Predictions of a model fitted to DFT for materials that may not exist:

Ga–Si–Te–S glass (27 at.% Ga, 11 at.% Si, 9 at.% Te and 53 at.% S) by an ML model of a learned potential => density 3.10 g/cm³